Machine-learning estimates for materials that may not exist (not calculations):

formula; functional; remark; result
amorphous Ga0.6Ta0.4O1.9 on top of 1L molybdenum ditelluride; ML-r2SCAN with hybrid band edges; "a learned potential made the glass; this method failed a lab check"; conduction band offset (Ga0.6Ta0.4O1.9 relative to MoTe2) 0.72 eV
amorphous B0.6Al0.4O1.5 on top of 1L tungsten diselenide; ML-r2SCAN with hybrid band edges; "a learned potential made the glass; this method failed a lab check"; conduction band offset (B0.6Al0.4O1.5 relative to WSe2) 2.14 eV
amorphous Si0.8Ta0.2O1.53N0.38 on top of germanium; ML-r2SCAN with hybrid band edges; "a learned potential made the glass; this method failed a lab check"; conduction band offset (Si0.8Ta0.2O1.53N0.38 relative to Ge) 2.78 eV
amorphous Ta0.7Y0.3O2.2 on top of 1L molybdenum disulfide; ML-r2SCAN with hybrid band edges; "a learned potential made the glass; this method failed a lab check"; conduction band offset (Ta0.7Y0.3O2.2 relative to MoS2) 1.67 eV
amorphous ZrO1.22N0.52 on top of indium phosphide; ML-r2SCAN with hybrid band edges; "a learned potential made the glass; this method failed a lab check"; conduction band offset (Zr1O1.22N0.52 relative to InP) 1.47 eV
amorphous Zr1O0.8N0.8 on 3C-SiC; ML-r2SCAN with hybrid band edges; "a learned potential made the glass; this method failed a lab check"; conduction band offset (Zr1O0.8N0.8 relative to 3C-SiC) 0.96 eV
amorphous Ti0.7Al0.3O1.85 on GaN; ML-r2SCAN with hybrid band edges; "a learned potential made the glass; this method failed a lab check"; conduction band offset (Ti0.7Al0.3O1.85 relative to GaN) 0.94 eV
amorphous Nb0.6Ti0.4O2.3 on top of silicon; ML-r2SCAN with hybrid band edges; "a learned potential made the glass; this method failed a lab check"; conduction band offset (Nb0.6Ti0.4O2.3 relative to Si) 0.17 eV